ML estimates for real and hypothetical materials.

Calculations on AuTi$_{5}$ [R32, no. 155] with ML-DFT-r2SCAN yield an imaginary part of the interband dielectric function at 1.25 eV of 41.6. Calculations on PdCo$_{7}$ [Fm$\bar{3}$m, no. 225] with ML-DFT-r2SCAN yield an imaginary part of the interband dielectric function at 1.25 eV of 29.0. With ML-DFT-r2SCAN, we obtain for Sc9Nb6In5Co40 [P42/mnm] an imaginary part of the interband dielectric function at 1.25 eV of 36.8. With ML-DFT-r2SCAN, we obtain for Ti$_{6}$Mg$_{2}$Sb$_{3}$N$_{10}$ [C2/m, no. 12] an imaginary part of the interband dielectric function at 1.25 eV of 18.8.